Calculated results with some random noise added

HfZrO4 (space group Pc), F on O's site next to Ti on Hf's site, an ordered alloy by approximate HSE06 -> binding energy (positive if they attract) (F_O(+1) + Ti_Hf(0) → F_O–Ti_Hf(+1)) 0.2 eV
GaN, oxygen incorporated on the nitrogen sublattice neighboring germanium incorporated on the gallium sublattice (O_N–Ge_Ga) by approximate HSE06 -> binding energy (positive if they attract) (between neutral defects) 0.18 eV
InGaZnO4 (space group P2/m), indium monovacancy neighboring lithium incorporated on the zinc sublattice (V_In–Li_Zn), chemically ordered alloy by approximate HSE06 (remark: Li_Zn–v_In(-4) may not be converged; Li_Zn–v_In can rearrange into a lower defect) -> binding energy (positive if they attract) (Li_Zn(-1) + v_In(-3) → Li_Zn–v_In(-4)) -1.44 eV
4H-SiC (space group P63mc), vanadium incorporated on the silicon sublattice neighboring boron incorporated on the carbon sublattice by approximate HSE06 -> binding energy (positive if they attract) (B_C(-1) + vanadium_Si(0) → B_C–vanadium_Si(-1)) -0.08 eV
alpha-quartz SiO2 (space group P3221), interstitial fluorine neighboring germanium incorporated on the silicon sublattice (F_i–Ge_Si) by approximate HSE06 (remark: Ge_Si–F_i(+1) can rearrange into a lower defect; Ge_Si–F_i can rearrange into a lower defect; F_i(+1) can rearrange into a lower defect; F_i can rearrange into a lower defect) -> binding energy (positive if they attract) (Ge_Si(0) + F_i(+1) → Ge_Si–F_i(+1)) 0.18 eV
Si, substitutional antimony neighboring substitutional indium (Sb_Si–In_Si) by approximate HSE06 -> binding energy (positive if they attract) (In_Si(-1) + Sb_Si(+1) → In_Si–Sb_Si(0)) 0.78 eV
beta-Ga2O3 (space group C2/m), interstitial hydrogen neighboring silicon incorporated on the gallium sublattice (H_i–Si_Ga) by approximate HSE06 -> binding energy (positive if they attract) (Si_Ga(+1) + H_i(+1) → Si_Ga–H_i(+2)) 0.22 eV
monoclinic ZrO2, nitrogen incorporated on the oxygen sublattice neighboring germanium incorporated on the zirconium sublattice (N_O–Ge_Zr) by approximate HSE06 -> binding energy (positive if they attract) (between neutral defects) 0.49 eV